Estimates, from a fitted model

Columns: ML-estimated refraction index; ML-estimated room-temperature thermal conductivity [W/mK]; ML-estimated volume per atom [Å^3]; ML-estimated isotropic shear modulus [GPa]; ML-estimated ε_0
NaYbCuMoO6 (space group P2_1): 2.02, 2.4, 12.7, 39.4, 13.3
CoSO3 (space group R-3c): 1.83, 3.0, 11.7, 39.9, 7.8
NH4NiCl3: 1.74, 2.1, 13.2, 13.5, 5.3
Cd3Ga2Si3O12: 1.86, 3.5, 10.7, 71, 11.5
K3Rb3Al2Cl12: 1.55, 0.65, 30, 8.0, 5.6
BaMgNi(PO4)2: 1.69, 3.1, 12.3, 48.3, 8.3
RbBaBr3 (space group Pm-3m): 1.66, 0.75, 39, 8.4, 8.1
Ba3Eu2As6H6O18: 1.81, 2.0, 14.2, 23.2, 9.9
SrSb4H6S2O16: 1.80, 1.2, 12.7, 17.0, 11.3
V2KFe2HO8: 2.09, 2.9, 12.6, 35.1, 12.5
Hf4N2O5: 2.34, 5.3, 11.6, 120, 19.0
CaCeTiSO4: 2.28, 2.5, 14.6, 52, 31.6
LuVP3IrO13: 1.89, 3.1, 12.4, 48.4, 7.5
BaH2CO3F: 1.59, 1.5, 11.8, 18.8, 7.3
Nd2C2O7: 1.81, 1.5, 12.3, 43.0, 11.1
Ni(NH3)2Br2: 1.78, 1.8, 12.2, 12.0, 5.6
Ga(HS)3: 1.91, 2.4, 17.8, 9.3, 5.8
BaNbF7: 1.52, 1.5, 14.5, 22.6, 8.6
P1.84Nb0.16S3: 2.47, 2.0, 24, 9.7, 8.7
Cs3CoZn6N6: 2.48, 2.1, 17.2, 30.5, 15.1
Tl3AsSe4: 3.14, 0.34, 29, 6.5, 22.4
SrLiFeF6: 1.45, 2.5, 13.3, 23.0, 7.5
Na4SeO5 (space group C2/c): 1.59, 2.4, 12.6, 29.3, 7.4
BaSr(CO3)2: 1.64, 1.3, 13.9, 26.5, 8.3